Surrogate-model predictions

When the K_i-Mn_i complex in diamond-cubic Ge is calculated with surrogate HSE06 (remark: shallow levels aren't counted), the thermodynamic +2/+1 level above the valence band is 0.41 eV.

We ran ML-predicted HSE06 on the nearest-neighbour configuration of Te substituting for O and an extra O atom between lattice sites in monoclinic ZrO2 (remark: shallow levels aren't counted) and found that its +2/0 charge-state transition energy above the VBM is 2.2 eV.

We ran ML-predicted HSE06 on As on Hf's site next to In on Hf's site in monoclinic HfO2 (P21/c) (remark: shallow levels aren't counted) and found that its +1/0 level, VBM-referenced is 0.5 eV.

We ran ML-HSE06 on the Ag_Si-Zn_Si pair in SiGe, ordered as zinc blende (the real alloy is random) (remark: shallow levels aren't counted) and found that its 0/-1 level relative to the VBM is 0.14 eV.